Properties predicted by machine learning for materials that may not exist (not first-principles results)

With ML-r2SCAN+rVV10, we obtain for monolayer phosphorene on Pt(110) a unrelaxed work of separation of 3.75 J/m².
Calculations on the In$_{0.1875}$Al$_{0.6875}$Ga$_{0.125}$P–Ga$_{0.6875}$In$_{0.3125}$P heterointerface, coherently strained to (110)-oriented GaAs with ML-HSE06 + SOC (remark: this method failed a lab check) yield an electron barrier from the first layer into the second of 0.15 eV.
With ML-r²SCAN, we obtain for Be3Al7InGeO17 (Pcca) a predicted band gap of 4.89 eV.
With ML-r2SCAN+rVV10, we obtain for LaY$_{10}$Co$_{2}$Si$_{7}$ (No. 193) a predicted band gap of 0.00 eV.